Surrogate-model predictions

- 4H-SiC (space group P6$_3$mc), diffusion of Si-site Ni via Si vacancies, q = 0: ML-estimated HSE06 migration barrier 4.7 eV
- m-HfO$_2$, W$_{\mathrm{Hf}}$–Cu$_{\mathrm{i}}$ pair: ML-estimated HSE06 binding energy (positive if they attract) (between neutral defects) 0.96 eV
- diamond cubic Si (space group Fd$\bar{3}$m), Ag$_{\mathrm{Si}}$–Cr$_{\mathrm{i}}$ pair: ML-predicted HSE06 binding energy (positive if they attract) (Ag_Si(0) + Cr_i(+1) → Ag_Si–Cr_i(+1)) 1.03 eV
- theta-Al$_2$O$_3$, Hf$_{\mathrm{Al}}$–Sn$_{\mathrm{Al}}$ pair: ML-estimated HSE06 (remark: shallow levels aren't counted) transition level below conduction band (0/-1) 0.69 eV